cubic KMnF3 (111)/cubic K2PdCl6 (111) heterostructure
functional: ML-r2SCAN+rVV10 with HSE06 band edges
VBO (KMnF3 − K2PdCl6): 0.30 eV

triclinic K2NaB4Sr8O24(001) slab [P-1, No. 2]
functional: ML-r²SCAN
ionization energy: 4.11 eV